Within ML-DFT (r2SCAN), Fr2LiGaF6 (space group No. 166) is found to have an E_b (electron polaron) of 157 meV.
Within ML-DFT (r2SCAN), Ga8O2N3 (space group No. 12) is found to have a T_vis of a 10 nm film of 38 %.